Surrogate-model predictions for materials that may not exist:

Calculations on tetragonal AlRu3Nb2 in P4/mmm, tetragonal with ML-r2SCAN meta-GGA yield a minimum principal-axis bare plasma energy ħω_p,min of 1.77 eV.
With ML-r2SCAN+rVV10, we obtain for Li2ThP2 in P-3m1 a transverse sound velocity of 2.99 km s⁻¹.